| compound | symmetry | case | theory | remark | ionization potential [eV] |
|---|---|---|---|---|---|
| CuTiF6 | P-1 | (010) surface | ML-r2SCAN+rVV10 | - | 8.35 |
| H4AlBO2N2 | Pmmn | (101) facet | ML-r2SCAN | - | 5.87 |
| lithium calcium phosphate (LiCaPO4) | Imma | (001) facet | ML-r2SCAN+U | - | 6.61 |
| CuB3P2O2 | P-4m2 | (102) surface | ML-r2SCAN | - | 4.92 |
| K3La4PF18 | R3 | (11-20) facet | ML-r2SCAN+rVV10 | - | 6.30 |
| K2PbPuS4 | P2/m | (100) facet | ML-r2SCAN+rVV10 | - | 4.01 |
| silver bifluoride (AgHF2) | Pa-3 | (100) facet | ML-r2SCAN | - | 6.87 |
| ErPSe4 | I41/acd | (112) facet | ML-r2SCAN | 4f levels left out | 5.97 |
| Ca2PI | R-3m | (01-12) facet | ML-r2SCAN+D4 | - | 4.32 |
| zinc hexafluorozirconate (ZnZrF6) | R-3 | (41-50) facet | ML-r2SCAN | - | 9.81 |
| Cs3Na2LiIn2H12 | I41/a | (213) facet | ML-r2SCAN+rVV10 | - | 4.80 |
| Ba3Si4P6 | P21/m | (10-1) facet | ML-r2SCAN+rVV10 | - | 2.73 |
| Mg2NF | R-3m | (10-17) facet | ML-r2SCAN | - | 3.89 |
| Ca3Zr2O7 | Cmc21 | (100) facet | ML-r2SCAN | - | 4.83 |
| strontium lanthanum gallate (SrLaGaO4) | Cmcm | (311) facet | ML-r2SCAN | - | 5.30 |
| Sr2AgGaF8 | C2/m | (111) facet | ML-r2SCAN | - | 6.18 |